Estimates for ideal, clean interfaces

CuAl2-structured Ta2B (101) with a Ba (110) overlayer by surrogate r2SCAN+rVV10 (remark: this method has passed no lab check, and failed one on pairs that react) => work of separation 1.93 J/m²
WC-type MoP (10-10) on bcc Li (111) by surrogate r2SCAN+rVV10 => work of separation 2.47 J/m²
bcc Nb (111) on TaN (10-11) [P-62m] by surrogate r2SCAN+rVV10 => work of separation 3.83 J/m²
Fm-3m Rh(111) on P42/mmc PtS(100) by surrogate r2SCAN+rVV10 (remark: this method failed a lab check: work of separation) => work of separation 2.34 J/m²
chalcopyrite MgGeP2 (110) on cubic SiGe (110) by surrogate r2SCAN+rVV10 => work of separation 2.33 J/m²
rhombohedral NaInS2 (10-11) on monoclinic In2Ge2O7 (010) by surrogate r2SCAN+rVV10 => work of separation 0.79 J/m²
cubic CdSe (100) on zircon-type ZrSiO4 (110) by surrogate r2SCAN+rVV10 => work of separation 0.37 J/m²
Pd(111) on LaGaO3(100) (orthorhombic perovskite structure) by surrogate r2SCAN+rVV10 (remark: this method failed a lab check: a work of adhesion's change between two substrates) => work of separation 1.42 J/m²